Calculated results with some random noise added

[approximate HSE06] α-quartz SiO2, complex of C substituting for Si and a Na atom at an interstitial site (remark: C_Si–Na_i can rearrange into a lower defect): complex binding energy for total charge +2 = -1.01 eV
[approximate r2SCAN] Ga2O3 in C2/m, +2 state of interstitial Sn, β-phase: rate-limiting migration barrier (along [0 1 0]) = 0.89 eV
[approximate r2SCAN] ZrN, W_Zr bound to a nearest-neighbour Zr vacancy, rock-salt (remark: The lowest form has the vacancy as far from the guest as the definition allows, so they may repel, and be kept together only by the definition): energy barrier for diffusion (excluding formation) (in all three dimensions) = 3.84 eV
[approximate HSE06] HfSiO4 in I41/amd, Y in place of one Hf atom beside Ti substituting for Hf: pair binding energy at total charge -3 = -0.39 eV
[approximate HSE06] polar orthorhombic HfO2, Al_Hf-F_O complex: fixed-charge binding energy (q = -2) = 0.66 eV
[approximate HSE06] cubic In2O3, empty In lattice site and the Sn-on-In substitution side by side: binding energy (positive if they attract) (Sn_In(+1) + v_In(-3) → Sn_In–v_In(-2)) = 1.22 eV
[approximate HSE06] α-Al2O3, N on the O site paired with Si at an Al site: location of ε(0/-2) above the valence band edge = 7.27 eV
[approximate HSE06] wurtzite GaN in P63mc, C on N's site next to Mg on Ga's site: transition level below conduction band (+4/+2) = 2.74 eV
[approximate HSE06] 4H-SiC, B on Si's site next to interstitial H: binding energy (positive if they attract) (Fermi level at mid-gap) = 1.99 eV
[approximate HSE06] wurtzite AlN, first-neighbour pair formed by Ga on the Al sublattice and the Ca_Al substitutional defect: transition level above valence band (+1/0) = 0.52 eV
[approximate HSE06] diamond cubic Si, nearest-neighbour configuration of the Fe_i defect and Al occupying one Si site: ε(+1/0) above the valence band maximum = -0.18 eV
[approximate HSE06] ZrSiO4 in I41/amd, interstitially diffusing W [+6], zircon-type: kinetic barrier to long-range diffusion (along [0 0 1]) = 1.14 eV
[approximate HSE06] monoclinic ZrO2, C on O's site next to a vacancy of O: binding energy for C_O(-2) + v_O(0) → C_O–v_O(-2) = 0.78 eV
[approximate HSE06] zinc-blende ZnTe, H at an interstitial site and a vacancy on the Zn sublattice side by side (remark: v_Zn–H_i(-3) is lower with its parts further apart): binding energy with the Fermi level at the conduction band's bottom = -0.3 eV
[approximate HSE06] zinc-blende AlAs in F-43m, O_As-V_As pair (remark: the host may rearrange around O_As–v_As(0); O_As–v_As can rearrange into a lower defect): pair binding energy for a Fermi level at mid-gap = 0.55 eV
[approximate HSE06] zinc-blende CdTe in F-43m, Na substituting for Cd next to one P atom in place of a host Te atom (remark: the host may rearrange around Na_Cd–P_Te(+2); the host may rearrange around Na_Cd–P_Te(0); a lower state of Na_Cd–P_Te(0) may be missing): +2/0 ionization level above the VBM = 0.38 eV
[approximate HSE06] cubic Y2O3 in Ia-3, F on O's site next to Zr on Y's site: energy of the -1/-2 transition above the valence band top = 5.57 eV
[approximate HSE06] rutile SnO2 in P42/mnm, Al_Sn-In_Sn complex: binding energy (Fermi level at the conduction band's bottom) = -0.27 eV
[approximate HSE06] hexagonal La2O3, nearest-neighbor pair of a H atom at an interstitial site and a vacant O site: binding energy (positive if they attract) (v_O(+2) + H_i(+1) → v_O–H_i(+3)) = -0.06 eV
[approximate HSE06] zinc-blende GaAs in F-43m, Ga in place of one As atom paired with Te at an As site: complex binding energy for total charge -1 = 0.66 eV
[approximate HSE06] TiO2, interstitial Cu [+2], anatase, unpaired electrons: 1: hopping barrier for long-range diffusion (in all three dimensions) = 1.4 eV
[approximate HSE06] Hf0.5Zr0.5O2 in hafnia's polar orthorhombic form, with Hf and Zr in alternate (001) planes, N at a site normally held by O adjacent to a single O vacancy (remark: the host may rearrange around N_O–v_O(+7); N_O–v_O(+7) may not be converged; N_O–v_O(+5) may not be converged; a level of N_O–v_O may be missing): transition level above valence band (+7/+5) = 1.56 eV
[approximate HSE06] sphalerite (ZnS), one Cl atom in place of a host S atom next to Al substituting for Zn (remark: Al_Zn–Cl_S(+2) is lower with its parts further apart): complex binding energy with E_F at the valence band's top = -0.58 eV
[approximate HSE06] c-BN, Mg on B's site next to Mg on B's site: binding energy, neutral complex from neutral partners = 0.51 eV